Values estimated by a neural network for known or invented materials

| Crystal | Space group | Functional | Remark | Result |
|---|---|---|---|---|
| LaIn3Ga3Rh4Au | Ima2 | ML-r²SCAN | - | highest plasma frequency 4.01 eV |
| ZrRhB (zirconium rhodium boride) | Pnma, no. 62 | ML-GGA-PBEsol | - | states at Fermi level 0.442 per eV per atom |
| Ta3FeTe7Pt4 | P63/mmc, no. 194 | ML-r2SCAN+rVV10 | - | Debye temperature of the mean phonon frequency 243 K |
| AgHg2NaBr8 (silver mercury sodium bromide) | P2/m, no. 10 | ML-r2SCAN shifted to the HSE06 gap | - | birefringence at 589 nm 0.90 |
| Zr3Rh4Sb2As2 | I-42m, no. 121 | ML-r²SCAN | - | ionic permittivity 5.6 |
| PtPd3Ag6 | C2/m | ML-r²SCAN | - | magnetic moment 0.000 μB/atom |
| Os-Ir-Ga-Al compound OsIrGaAl2 | I4mm, no. 107 | ML-r²SCAN | - | states at Fermi level 0.101 per eV per atom |
| K2HgSnSe4 | C2 | ML-r2SCAN + SOC | - | conduction spin splitting 0.0 meV |
| Hf-Fe-Bi compound HfFe6Bi6 | P6/mmm, no. 191 | ML-r²SCAN | - | elastic constant (C13) 40 GPa |
| Li4Sr3Ge2N6 | C2/m, no. 12 | ML-r²SCAN | - | predicted gap slope with log volume -4.51 eV |
| DyTiZnGeB4 | C2/m, no. 12 | ML-r²SCAN | 4f moments left out | magnetic moment 0.000 μB/atom |
| K-La-Pt-Al compound KLaPt2Al2 | Imma, no. 74 | ML-r2SCAN+rVV10 | - | sunlight absorbed by an opaque piece 42.8 % |
| Sr-Mg-Al-Zn compound Sr2MgAlZn2 | C2/m, no. 12 | ML-r²SCAN | - | formation energy with spin-orbit coupling -0.21 eV/atom |
| BaCa2As2 (barium calcium arsenide) | P-3m1, no. 164 | ML-r2SCAN+rVV10 | - | predicted least direct gap 1.94 eV |
| Sr-Au-Zn compound SrAu2Zn3 | R-3m, no. 166 | ML-r²SCAN | - | interband ε2 (3 eV) 6.35 |
| ordered Ca0.25Sr0.75S | Pm, no. 6 | ML-r2SCAN + SOC | - | r2SCAN gap with the coupling 2.85 eV |
| amorphous Si63Al37 oxynitride with 36% N | - | ML-r2SCAN+rVV10 | a learned potential made the glass | mean bond length 1.738 Å |
| RbYBaSe3 | Cmcm | ML-r2SCAN+rVV10 | - | electron density of states mass 0.90 m_e |
| La-Mg-Zn-Ga compound LaMgZnGa2 | I-4m2, no. 119 | ML-r²SCAN | - | elastic constant (C66) 51.5 GPa |
| BaCa2Al2 | Cmmm | ML-r²SCAN | - | reflectance (450 nm) 46.5 % |
| RbNaP2H3OsO9 | P-1 | ML-r²SCAN | - | r2SCAN gap without the coupling 1.20 eV |
| Ni2CoNbO6 | Fm-3m | ML-r2SCAN+U | - | minimum lattice thermal conductivity 1.91 W/(m K) |
| Y-Ag compound YAg2 | Fd-3m, no. 227 | ML-r²SCAN | - | daylight through a 10 nm film 42.3 % |
| radium fluoride (RaF2) | Pbcn, no. 60 | ML-r²SCAN | - | highest longitudinal phonon frequency at gamma 338 cm-1 |